Values estimated by a neural network for known or invented materials.

| compound | space group | system | method | remark | result |
|---|---|---|---|---|---|
| SrAc$_2$W$_2$O$_7$ | P-4m2 | vacant O site | ML-HSE | further charges may be stable | transition level above valence band (0/-1) 1.7 eV |
| junction between In$_{0.25}$Ga$_{0.75}$P and In$_{0.625}$Al$_{0.375}$As$_{0.125}$P$_{0.875}$ on a (001) AlAs substrate | - | - | ML-HSE06 with spin–orbit coupling | this method failed a lab check | hole barrier from the first layer into the second 0.2 eV |
| Rb$_2$PuH$_2$AuO$_6$ | I-4m2 | - | ML-r²SCAN | - | bulk modulus 39 GPa |
| amorphous Ga$_7$Ge$_2$As$_7$Te$_{84}$ (at.%) | - | - | ML-r²SCAN+rVV10 | a learned potential made the glass | Young's modulus 20 GPa |
| ScZr$_2$(10-11) surface | P6$_3$/mmc | - | ML-r²SCAN | - | work function 3.5 eV |
| SrLa$_2$PtO$_5$ | P4/mbm | Sr-on-La antisite | ML-HSE | further charges may be stable | transition level above valence band (0/-1) 0.4 eV |
| face-centered cubic gold(111) contact to vacancy-ordered double perovskite cesium zirconium chloride (110) | - | - | ML-r²SCAN+rVV10 with HSE06 band edges | this method failed a lab check | electron barrier 1.4 eV |
| orthorhombic KRb8CdSn8 | Imma | - | ML-r²SCAN and r²SCAN+rVV10 | - | electronic permittivity 8 |
| Fd-3m MgSc2S4(100) on P63/mmc Na3P(0001) | - | - | ML-r²SCAN+rVV10 with HSE06 band edges | - | valence offset (film less substrate) -2.0 eV |
| Ba$_6$Ca$_4$Te$_5$O$_{25}$ | P321 | - | ML-HSE | - | estimated band gap 4.4 eV |
| Pd$_3$Cu | Cmmm | - | ML-r²SCAN | - | bulk modulus 181 GPa |
| RbSn$_2$MnS$_4$ | Cmc2$_1$ | - | ML-r²SCAN | - | static dielectric constant 20 |
| Cu4Co3AlO8 | P2/m | - | ML-r²SCAN+U | - | shear modulus 77 GPa |
| Hf$_2$Zr$_2$CN$_3$ | R-3m | neutral vacant N site, at the N-rich extreme | ML-r²SCAN | - | formation energy 3.5 eV |
| Sr$_2$Ni(BO$_3$)$_2$(100) surface | C2/m | from the bulk band edges | ML-r²SCAN | - | ionization potential 5.4 eV |
| Lu3SbO6 | R-3 | - | ML-r²SCAN | - | bulk modulus 147 GPa |
| Sn(TeO$_3$)$_2$(10-2) surface | P2$_1$/c | - | ML-r²SCAN+rVV10 | - | ionization potential 6.7 eV |
| CaCuRhO$_4$ | C2/c | Rh interstitial, at the defect's most favorable μ limit | ML-r²SCAN with HSE06 band edges | further charges may be stable | formation energy with Fermi level in mid gap 3.7 eV |
| silica(101) (I-42d)/cubic antiperovskite K$_3$OI(100) heterointerface | - | - | ML-r²SCAN+rVV10 with HSE06 band edges | - | valence offset (film less substrate) -4.6 eV |
| boron oxide (01−11) with a tin(100) overlayer | - | - | ML-r²SCAN+rVV10 | this method failed a lab check | work of separation 0.2 J/m² |
| Sc$_2$RhPd | P4/mmm | - | an ML model of the bands' velocities (r²SCAN, with PBEsol's spin-orbit correction) | - | plasma energy in r2SCAN 5.5 eV |
| trigonal tantalum hemicarbide (01-11) contact to rhombohedral RbNdS$_2$(10-14) | - | - | ML-r²SCAN+rVV10 with HSE06 band edges | this method failed a lab check; 4f levels left out | electron barrier 0.4 eV |
| monoclinic Ta$_2$Se$_3$(10-1) contact to orthorhombic Ag$_2$BaSnS$_4$(001) | - | - | ML-r²SCAN+rVV10 with HSE06 band edges | this method failed a lab check | electron barrier 0.7 eV |
| junction between ZnS$_{0.3125}$Se$_{0.6875}$ and gallium arsenide on a (001) GaAs substrate | - | - | ML-HSE06 with spin–orbit coupling | this method failed a lab check | electron barrier from the first layer into the second -0.1 eV |
| La5MgGa6 | Immm | - | ML-r²SCAN | - | plasma frequency 2.9 eV |
| Ti$_5$MoAl$_4$ | P-4 | - | ML-r²SCAN | - | formation energy -0.3 eV per atom |
| CaCuNi14O16 | Pmmm | at 300 K | ML-r²SCAN | - | isotopically pure lattice thermal conductivity 18 W/(m K) |
| Mo$_{64}$Ta$_{36}$ glass (at.%) | - | - | ML-r²SCAN | a learned potential made the glass | density 12.5 g/cm³ |
| Be$_3$Hf/hafnium silicate interface | - | - | ML-r²SCAN | a learned potential made the glass | unrelaxed work of separation 2.5 J/m² |
| Al$_3$Ba/hafnium oxide interface | - | - | ML-r²SCAN | a learned potential made the glass; this method failed a lab check | effective work function 3.3 eV |
| Ti(SeO$_3$)$_2$ | P2$_1$/c | Ga-for-Ti substitution, at the defect's most favorable μ limit | ML-r²SCAN with HSE06 band edges | further charges may be stable | formation energy with Fermi level in mid gap 0.3 eV |
| amorphous Al$_2$O$_3$–In$_2$O$_3$–ZnO (31.7 mol% Al$_2$O$_3$, 27 mol% In$_2$O$_3$, 41.3 mol% ZnO) | - | - | ML-r²SCAN+rVV10 | a learned potential made the glass | density 5.1 g/cm³ |